Properties predicted by machine learning for possibly hypothetical materials (not first-principles results)

- nickel fluoride [P4₂/mnm], interstitial H: ML-HSE06 (remark: further charges may be stable) acceptor level (0/−1) above E_v 4.6 eV
- ordered ZnTe₀.₅S₀.₅ [Cm], vanadium atom occupying a Zn lattice site: ML-HSE06 (remark: further charges may be stable) acceptor level (0/−1) above E_v 2.3 eV
- ZnAlAsSe [R3m], Ge on As's site: ML-HSE06 (remark: further charges may be stable) acceptor level (0/−1) above E_v 0.6 eV
- Nb₃SBr₇ [P3m1], interstitial H: ML-HSE06 (remark: further charges may be stable) acceptor level (0/−1) above E_v 1.4 eV
- yttrium oxide [Pna2₁], vacancy on the O sublattice: ML-HSE06 (remark: further charges may be stable) acceptor level (0/−1) above E_v 5.3 eV
- AgTlSe [P2₁/m], Se-on-Ag antisite defect: ML-HSE06 (remark: further charges may be stable) acceptor level (0/−1) above E_v 0.5 eV
- Mg₂BaP₂ [P3̄m1], Li atom occupying a Mg lattice site: ML-r2SCAN+rVV10 with HSE06 band edges (remark: further charges may be stable) acceptor level (0/−1) above E_v 0.2 eV
- IrGd₃O₆ [R3̄], Gd self-interstitial: ML-HSE06 (remark: further charges may be stable) acceptor level (0/−1) above E_v 1.8 eV